Estimates for ideal, clean interfaces

When I41md NbAs(001) on R-3c AlF3(01-12) is calculated with ML-estimated r2SCAN+rVV10 (remark: this method failed a lab check: work of separation), the ideal work of separation is 1.07 J/m2.